Surrogate-model predictions for possibly hypothetical materials:

At the ML-r²SCAN+rVV10 with HSE06 band edges level, tetragonal MgH2(100) covered by tetragonal AlGaAs2(001) [zincblende (100)] shows a valence band lineup (AlGaAs2 measured from MgH2) of 2.83 eV.